Source of all values: a machine-learned model estimating the named method's output, not calculations or measurements. Some random noise has been added.

If you need the binding energy (energy released when two neutral defects form a neutral pair) for the first-neighbour pair formed by one H atom in place of a host O atom and one W atom in an interstitial position in hexagonal La2O3, estimated HSE06 gives 2.7 eV.
We report the estimated HSE06 pairwise binding energy for a defect pair in zinc-blende InP with the Y_In substitutional defect next to one Cl atom in place of a host P atom (remark: all defects neutral) as 1.0 eV.
The defect binding energy (pair and separate parts all uncharged, positive means bound) for the nearest-neighbour configuration of the H_S substitutional defect and one O atom in place of a host S atom in WS2 (P63/mmc), according to estimated HSE06, is 0.0 eV.
Going by estimated HSE06, the pair binding energy (energy of the isolated neutral defects minus that of the neutral pair) for a pair of adjacent defects in bulk 2H-MoS2 comprising one Zr atom in an interstitial position and Ba at a site normally held by Mo should be about 1.8 eV.
With estimated HSE06, the association energy (energy released on pairing, with all species neutral) for Br occupying one S site and the Hf adatom in adjacent positions in the monolayer MoS2 lattice is 2.8 eV.
For the neutral-pair binding energy (positive when the pair is more stable than its separate neutral parts) of the C_i defect and interstitial Cu side by side in rhombohedral LaAlO3, estimated HSE06 yields about 3.50 eV.
The defect-pair binding energy (all species neutral, positive for attraction) that estimated HSE06 assigns to an extra Fe atom between lattice sites in the first coordination shell of one C atom in place of a host Si atom in ZrSiO4 is 1.5 eV.
Our estimated HSE06 estimate of the neutral-pair binding energy for substitutional Ta on the Be site in the first coordination shell of N substituting for O in wurtzite BeO is about 7.8 eV.
The value we adopt for the estimated HSE06 neutral binding energy (referenced to the two isolated neutral defects, positive if pairing is favoured) of Ag on the C sublattice adjacent to substitutional S on the C site in diamond is 2.9 eV.
We report the estimated HSE06 neutral complex binding energy for a single C atom replacing Te paired with the Sr_Cd substitutional defect at nearest-neighbour distance in CdTe (F-43m) as 0.15 eV.
